Estimates, from a fitted model

# ML-estimated Debye temperature [K]; ML-estimated thermal conductivity k [W/(cm K)]; ML-estimated H_V [GPa]; ML-estimated highest zone-centre phonon frequency [cm⁻¹]; ML-estimated melting point T_m [K]
Mg2As is 365, 0.067, 3.43, 290, 1500